Surrogate-model predictions

According to estimated r2SCAN, vacancy-mediated sulfur diffusion in NiSi2 in Fm-3m (fluorite-type, on Si's site, paired with a vacancy of Si) has a hopping barrier for long-range diffusion of 1.53 eV. At the surrogate HSE level, a pair made of the hydrogen interstitial and the vanadium interstitial in cubic C (carbon) in Fd$\bar{3}$m shows a pair binding energy (positive = bound) for $\mathrm{H_{i}}^{×}$ + $\mathrm{vanadium_{i}}^{•}$ ⇌ ($\mathrm{H_{i}}$–$\mathrm{vanadium_{i}}$)$^{•}$ of 2.91 eV. According to ML-estimated HSE06, the nearest-neighbour configuration of a vacant Zn site and Fe at a site normally held by Zn in wurtzite ZnO in P63mc (remark: shallow levels aren't counted) has a transition level above valence band (+1/0) of 0.35 eV. According to ML-predicted HSE06, Ga on B's site next to interstitial Ni in zinc-blende BAs has a binding energy (attraction positive) for Ga_B(0) + Ni_i(0) → Ga_B–Ni_i(0) of 0.03 eV. According to estimated HSE06, a Zr atom occupying a Si site beside Te on the O site in α-quartz SiO2 has a complex binding energy for total charge +2 of 1.97 eV. At the ML-HSE06 level, the 1NN complex of the Ni_i defect with K at a site normally held by Hf in polar orthorhombic HfO2 shows a binding energy (positive if they attract) (between neutral defects) of 4.78 eV. According to estimated HSE06, substitutional Sb on the Si site in the first coordination shell of Cu substituting for Hf in hafnon, HfSiO4 has a reaction energy gain for Cu_Hf(-3) + Sb_Si(+1) → Cu_Hf–Sb_Si(-2) of 1.61 eV. At the ML-HSE06 level, one Sn atom in place of a host Si atom and a vacancy left by a missing O atom side by side in orthorhombic Si2N2O shows a binding energy in the neutral charge state of 1.88 eV. According to surrogate r2SCAN, interstitially diffusing Ge carrying total charge 0 in BeO (wurtzite) has a migration barrier of 0.86 eV. At the ML-estimated HSE06 level, substitutional Y on the Si sublattice next to Zn in place of one Zr atom in zircon-type ZrSiO4 (remark: shallow levels aren't counted) shows a transition level above valence band (-2/-3) of 2.21 eV. According to ML-predicted r2SCAN, Cl_i carrying total charge +1 in La2O3 in P-3m1 (hexagonal) has a migration barrier of 1.3 eV. At the ML-predicted HSE06 level, the first-neighbour pair formed by the Se-on-O substitution and P at a site normally held by Al in θ-Al2O3 (remark: shallow levels aren't counted) shows an energy of the +2/0 transition above the valence band top of 4.23 eV. At the ML-estimated HSE06 level, the nearest-neighbour pair of one Ta atom in place of a host Sn atom and a single Na atom replacing Sn in rutile SnO2 shows a neutral binding energy of 3.23 eV. According to ML-predicted HSE06, a nearest-neighbor pair of an extra, interstitial F atom and Ga at an Y site in bixbyite Y2O3 (remark: shallow levels aren't counted) has a -1/-3 charge-state transition energy above the VBM of 5.3 eV. According to surrogate HSE06, the Te_O-Y_Ti pair in anatase TiO2 in I41/amd (remark: shallow levels aren't counted) has a ε(+7/+5) − E_V of 1.09 eV. According to ML-estimated HSE06, the first-neighbour pair formed by substitutional N on the C site and In occupying one C site in 4H-SiC has a stabilization energy of the pair in In_C(+1) + N_C(+1) → In_C–N_C(+2) of 0.1 eV. At the estimated HSE06 level, the B-on-Al substitution in the first coordination shell of Sb at a site normally held by Al in zinc-blende AlAs in F-43m (remark: shallow levels aren't counted) shows a E(+2/+1) − E_VBM of 0.99 eV. At the ML-estimated HSE06 level, a complex of Mg occupying one B site and one Co atom in an interstitial position at nearest-neighbour separation in bulk hexagonal BN (remark: shallow levels aren't counted) shows a +2/+1 level, VBM-referenced of 0.38 eV. At the ML-HSE06 level, the nearest-neighbour configuration of the Mg-on-Mo substitution and Sb on the Mo sublattice in bulk 2H-MoS2 (remark: shallow levels aren't counted) shows a ε(-1/-2) − E_V of 0.78 eV. According to estimated HSE06, the Te vacancy directly beside B on the Cd sublattice in zinc-blende CdTe in F-43m has a binding energy (positive if they attract) (B_Cd(+1) + v_Te(+2) → B_Cd–v_Te(+3)) of -0.56 eV. At the ML-estimated r2SCAN level, lithium migration by the vacancy mechanism in GaN in P63mc (wurtzite, on Ga's site, paired with a vacancy of Ga, charge -5) shows a kinetic barrier to long-range diffusion of 1.88 eV. According to estimated HSE06, the Si-on-W substitution next to one Mg atom in place of a host W atom in bulk 2H-WS2 has a stabilization energy of the pair in Mg_W(-2) + Si_W(-1) → Mg_W–Si_W(-3) of -0.19 eV. According to ML-estimated r2SCAN, the B interstitial [+3] in In0.5Ga0.5As, with In and Ga in alternate (001) planes (the real alloy is mostly random) has a migration barrier of 1.11 eV. According to ML-HSE06, the Hf vacancy in the first coordination shell of N substituting for O in Hf0.5Zr0.5O2 in hafnia's polar orthorhombic form, with Hf and Zr in alternate (001) planes has a binding energy evaluated at the conduction band's bottom of -0.68 eV.